Ba2Fe2OS2Se2 (I4/mmm, no. 139) by ML-DFT-r2SCAN → formation energy -1.56 eV/atom
K15Zn2Cd3H25 (I4/mcm, no. 140) by ML-DFT-r2SCAN → electronic permittivity by r2SCAN 2.83
ZnGe2S2 (P-3m1, no. 164), Vac_Ge^{0}, Ge-rich conditions by ML-r²SCAN+rVV10 → formation energy 1.49 eV
amorphous Pt76B21Ta3 by ML-DFT-r2SCAN (remark: a learned potential made the glass) → density 14.62 g/cm³
Pm-3n Mo3Ge(111) on I4/mmm ZrH2(101) by ML-r²SCAN+rVV10 (remark: this method failed a lab check) → work of separation 3.29 J/m²
YRh5/3C-SiC(110) Schottky contact by ML-DFT-r2SCAN → interface energy 0.59 J/m²
Bi2Pt2Sn3 (R-3m, no. 166) by ML-r²SCAN+D4 → formation energy -0.25 eV/atom
In2S3 (10-11) surface (P-3m1, no. 164) by ML-r²SCAN+rVV10 → ionization energy 6.56 eV